Calculated results with some random noise added

Formula, Symmetry, System, Functional, Remark, Result
monoclinic gallium oxide, -, S_O-Zn_Ga complex, approximate HSE06, S_O–Zn_Ga(+5) can rearrange into a lower defect; S_O–Zn_Ga(+5) has rearranged away from the named sites; S_O–Zn_Ga(+5) may not be converged; the host may rearrange around S_O–Zn_Ga(+5); S_O(+4) may not be converged; the host may rearrange around S_O(+4), "E_bind (Fermi level at the host's own trapped hole's level, positive = bound) 3.3 eV"
germanium, -, Ga_Ge-Li_i complex, approximate HSE06, -, "E_bind (neutral defects, positive = bound) 0.74 eV"
monoclinic zirconia, -, Si_Zr-Ta_Zr complex, approximate HSE06, -, "E_bind ((Si_Zr–Ta_Zr)²⁺ from Si_Zr⁺ + Ta_Zr⁺, positive = bound) 0.49 eV"
h-boron nitride, -, Al_B-O_N complex, approximate HSE06, -, "E_bind ((Al_B–O_N)⁺ from Al_B⁰ + O_N⁺, positive = bound) 1.25 eV"
monoclinic HfO2, P21/c, La on Hf's site next to interstitial Cu, approximate HSE06, -, "E_bind ((La_Hf–Cu_i)⁺ from La_Hf⁻ + Cu_i²⁺, positive = bound) 0.39 eV"
InGaZnO4, P2/m, "Sn on In's site next to a vacancy of Zn, an ordered alloy", approximate HSE06, the host may rearrange around Sn_In–v_Zn(+1); Sn_In–v_Zn can rearrange into a lower defect; the host may rearrange around v_Zn(0), "E_bind ((Sn_In–V_Zn)⁺ from Sn_In⁺ + V_Zn⁰, positive = bound) -0.18 eV"
zinc-blende InP, F-43m, O on P's site next to S on P's site, approximate HSE06, -, "E_bind (Fermi energy at mid-gap, positive = bound) -0.06 eV"
alpha-quartz silica, -, S_O-H_i complex, approximate HSE06, -, "E_bind ((S_O–H_i)⁻ from S_O⁰ + H_i⁻, positive = bound) 0.81 eV"
hafnon (hafnium silicate), -, P_Si-P_Si complex, approximate HSE06, some electrons of P_Si–P_Si(-4) may be the host's own; P_Si–P_Si(-4) may not be converged; some electrons of P_Si(-3) may be the host's own, "E_bind ((P_Si–P_Si)⁴⁻ from P_Si³⁻ + P_Si⁻, positive = bound) -0.23 eV"
HfZrO4, Pc, "C on O's site next to a vacancy of O, an ordered alloy", approximate HSE06, the host may rearrange around C_O–v_O(+8); C_O–v_O(+8) may not be converged; the host may rearrange around C_O(+6); C_O(+6) may not be converged, "E_bind ((C_O–V_O)⁸⁺ from C_O⁶⁺ + V_O²⁺, positive = bound) -0.48 eV"
sapphire (alumina), -, Ca_Al-Ca_Al complex, approximate HSE06, -, "E_bind ((Ca_Al–Ca_Al)⁰ from Ca_Al⁰ + Ca_Al⁰, positive = bound) 0.65 eV"
zinc-blende ZnSe, F-43m, N on Se's site next to a vacancy of Zn, approximate HSE06, N_Se–v_Zn can rearrange into a lower defect, "E_bind ((N_Se–V_Zn)²⁻ from N_Se⁻ + V_Zn⁻, positive = bound) 0.24 eV"
2H-molybdenum disulfide, "P63/mmc, No. 194", C_S-V_S complex, approximate HSE06, -, "E_bind ((C_S–V_S)⁻ from C_S⁻ + V_S⁰, positive = bound) 1.07 eV"
tetragonal strontium titanate, "I4/mcm, No. 140", La_Sr-La_Sr complex, approximate HSE06, "sensitive to the host's soft mode; the perfect host can distort, which the reference lacks", "E_bind (Fermi level at the host's own trapped hole's level, positive = bound) -0.12 eV"
gallium nitride, -, Ca_Ga-Ge_Ga complex, approximate HSE06, -, "E_bind (Fermi energy at mid-gap, positive = bound) 0.18 eV"
cubic Y2O3, Ia-3, Hf on Y's site next to a vacancy of O, approximate HSE06, -, "E_bind ((Hf_Y–V_O)³⁺ from Hf_Y⁺ + V_O²⁺, positive = bound) -0.21 eV"